Estimates, from a fitted model

We note that SeAlF has an ML-estimated fusion temperature of 1288 kelvins.
The ML-estimated elastic constant C33 of MnTmSe₃ is 113 gigapascals at ambient temperature.
The ML-estimated volume per atom of ScYb₃Ca₂F₁₆ is on the order of 12.54 Å³/atom.
Thanks — so LaRhPt4Si2 (P4/mmm) has an ML-estimated Debye temperature of 258 kelvin, right?